Estimated by a model fitted to DFT

| crystal | symmetry | case | functional | result |
|---|---|---|---|---|
| 4H-SiC | P63mc | pair made of Si-site Al and a vanadium interstitial | ML-HSE | binding energy (positive if they attract) (between neutral defects) 3 eV |
| α-Al2O3 | R-3c | Be on Al's site next to Cl on O's site | ML-HSE | binding energy (positive if they attract) (between neutral defects) 8.47 eV |
| monoclinic HfO2 | - | Al_Hf-P_O pair | ML-HSE | binding energy (positive if they attract) (Al_Hf(-1) + P_O(+7) → Al_Hf–P_O(+6)) 3.74 eV |
| alpha-GaN | - | La_Ga-F_i pair | estimated HSE | binding energy (positive if they attract) (La_Ga(0) + F_i(-1) → La_Ga–F_i(-1)) 0.73 eV |
| wurtzite ZnO | - | Ta_Zn-Zn_i pair | ML-HSE | binding energy (positive if they attract) (Ta_Zn(+1) + Zn_i(+2) → Ta_Zn–Zn_i(+3)) -0.79 eV |
| Si-I | - | pair made of a substitutional Al atom and a vanadium interstitial | ML-predicted HSE | binding energy (positive if they attract) (Fermi level at the valence band's top) 1.19 eV |
| wurtzite AlN | - | C_Al-Mn_Al pair | estimated HSE | binding energy (positive if they attract) (between neutral defects) 2.81 eV |